# Output of a DFT surrogate for known or invented materials

According to ML-DFT (r2SCAN), Ba2Cu2ZnO2Se2 (space group I4/mmm) has an optical dielectric constant of 6.79.
At the ML-hybrid DFT (HSE06) level, MgZn3Ge4O12 (space group C2/m) shows an optical dielectric constant of 3.53.
At the ML-hybrid DFT (HSE06) level, Tl4Nb2S11 (space group C2) shows an optical dielectric constant of 6.78.
According to ML-r2SCAN and HSE06, MgGaRhO4 (space group P4_122) has an optical dielectric constant of 4.30.
At the ML-r2SCAN+U and HSE06 level, CaBiMnO5 (space group P2_1/c) shows an optical dielectric constant of 4.17.
At the ML-r2SCANh level, LaAu8Sc7S16 (space group Cmmm) shows an optical dielectric constant of 7.27.
At the ML-DFT (r2SCAN) level, Y3Mo4O16F (space group P-1) shows an optical dielectric constant of 3.77.
According to ML-r2SCANh, InIrS (space group Pmn2_1) has an optical dielectric constant of 15.6.
At the ML-DFT (r2SCAN) level, Li2HfI6 (space group R-3) shows an ion-clamped dielectric constant (r²SCAN) of 4.56.
According to ML-hybrid DFT (HSE06), SrAl2Ga2Ni2Se3S8 (space group Imma) has an optical dielectric constant of 8.3.
According to ML-DFT (r2SCAN), La16Bi16O47S (space group P1) has an optical dielectric constant of 4.84.
At the ML-r2SCAN+U and HSE06 level, NaSrCeF6 (space group P3) shows an optical dielectric constant of 2.29.
At the ML-hybrid DFT (HSE06) level, Ce8Pu7Mn8NbO48 (space group P-1) shows an optical dielectric constant of 6.31.
According to ML-DFT (r2SCAN), Ba2Ti21VN31 (space group P3c1) has an optical dielectric constant of 10.6.
At the ML-DFT (r2SCAN) level, Y3NiHfN5 (space group Cm) shows an ion-clamped dielectric constant (r²SCAN) of 10.0.
At the ML-DFT (r2SCAN) level, TlInP2S7 (space group C2) shows an optical dielectric constant of 5.54.
According to ML-DFT (r2SCAN), Ba3ZnCd2Si3Se12 (space group Ama2) has an ion-clamped dielectric constant (r²SCAN) of 5.51.
According to ML-DFT (r2SCAN), CuGa3O6 (space group Pmna) has an ion-clamped dielectric constant (r²SCAN) of 5.54.
According to ML-HSE06, on the structure from r2SCAN+rVV10, Mg2CdTeS2 (space group P2_1) has an ion-clamped dielectric constant from the HSE06 hybrid functional of 4.72.
At the ML-DFT (r2SCAN) level, Li2Tc4O9 (space group P-3c1) shows an ion-clamped dielectric constant (r²SCAN) of 7.96.
According to ML-hybrid DFT (HSE06), Sr4Bi4As3PO20 (space group P-1) has an optical dielectric constant of 3.57.
At the ML-hybrid DFT (HSE06) level, Pb4ZrSn3O12 (space group I4mm) shows an optical dielectric constant of 5.08.
At the ML-hybrid DFT (HSE06) level, NiMoSiO5 (space group C2/c) shows an optical dielectric constant of 4.88.
According to ML-DFT (r2SCAN), Cu5Ga2Sc3O10 (space group R-3m) has an optical dielectric constant of 5.46.
At the ML-DFT (r2SCAN) level, ReRhSi3 (space group Pbcn) shows an ion-clamped dielectric constant (r²SCAN) of 19.5.
According to ML-r2SCAN and r2SCAN+rVV10, SrGe2BiBS8 (space group C2/m) has an optical dielectric constant of 6.18.
At the ML-hybrid DFT (HSE06) level, Pb3Mg3(MnO6)(PO4)2 (space group P2_1) shows an optical dielectric constant of 3.59.
According to ML-hybrid DFT (HSE06), RbCdB3O6 (space group C2/c) has an optical dielectric constant of 2.53.
According to ML-r2SCAN and r2SCAN+rVV10, RaSr4Dy2NCl13 (space group P1) has an optical dielectric constant of 3.11.
According to ML-DFT (r2SCAN), Bi4C2SO (space group P1) has an ion-clamped dielectric constant (r²SCAN) of 13.9.
According to ML-r2SCAN and HSE06, La4Zn7Cr3O22 (space group Pnma) has an optical dielectric constant of 4.35.
At the ML-hybrid DFT (HSE06) level, BaNi2V2O8 (space group I4_1cd) shows an optical dielectric constant of 4.09.